According to ML-r²SCAN+rVV10 with HSE06 band edges, the Pt3Sn(111)–β-NaFeO2-type MgSiN2(100) interface has an electron barrier of 3.7 eV.
According to ML-r²SCAN+rVV10, orthorhombic Bi5Cl4I4La3O8 (Pmm2) has a bulk modulus of 44 GPa.
According to ML-HSE06, tetragonal AsFrNa2S4 (I-42m) has a predicted band gap of 3.2 eV.
At the ML-r²SCAN+rVV10 level, a (0 1 -1)-oriented surface of triclinic As4O7S (P-1) shows an ionization potential of 6.5 eV.
At the ML-HSE06 on a learned potential's paths level, diffusion of interstitial antimony in tetragonal BaMg2Sb2 (I4/mmm) (path: the easiest) shows a migration barrier of 0.5 eV.
According to ML-r²SCAN+rVV10, a (0 1 1)-oriented surface of triclinic K6Mo3O13Rb (P-1) (from the bulk band edges) has an ionization potential of 5.1 eV.
At the ML-HSE06 level, a (0 0 1)-oriented surface of orthorhombic F4LaRb (Pnma) (from the bulk band edges) shows an ionization potential of 8.2 eV.
At the ML-r2SCAN level, monoclinic Rh2Sr3Zn4 (C2/m) shows a bulk modulus of 48 GPa.
According to ML-HSE06, tetragonal Al4GeSb2Se (I-42m) has a predicted band gap of 1.4 eV.
At the ML-HSE06 level, Y2HfSc2Pb2Se2O8 (R3m) shows an electronic permittivity of 5.9.
At the ML-r²SCAN+rVV10 with HSE06 band edges level, an Ag2BaS2(10-11)/LaOF(101) stack, lattice match 2 shows a valence offset (film less substrate) of 1.9 eV.
According to ML-r2SCAN, TmBi2O4Cl (P4/mmm) (remark: 4f levels left out) has a predicted band gap of 1.9 eV.
At the ML-r2SCAN level, orthorhombic O4Tl2U (Cmce) (temperature: 300 K) shows an isotopically pure lattice thermal conductivity of 1.5 W/(m K).
According to ML-r2SCAN, orthorhombic Mn4Rh2Sc9Si9 (Cmcm) has a predicted band gap of 0.0 eV.
At the ML-HSE06 with spin-orbit coupling where it matters, averaged at 300 K, over all directions level, TiZr2N4 (Cmcm) shows a mean hole mass in HSE06 of 0.7 mₑ.
According to ML-r²SCAN+rVV10 with HSE06 band edges, the Li(110)–lithium niobate-type LiTaO3(10−10) interface has an electron barrier of 0.4 eV.